Surrogate-model predictions

Fm-3m KH(110) on P4/nmm LaSF(001) was studied in ML-r²SCAN+rVV10, where its work of separation equals 0.46 J/m².
a CuZn (110) coating on aluminium diboride-structured MgB2 (10−11) was studied in ML-r²SCAN+rVV10 (remark: this method has passed no lab check, and failed one on pairs that react), where its work of separation equals 2.42 J/m².
the orthorhombic RuB2 (001)/hexagonal Re (10-11) interface was studied in ML-r²SCAN+rVV10, where its work of separation equals 4.67 J/m².
Within ML-r²SCAN+rVV10, I4/mmm TiH2(101) on P63/mmc Os(0001) is found to have a work of separation of 3.89 J/m².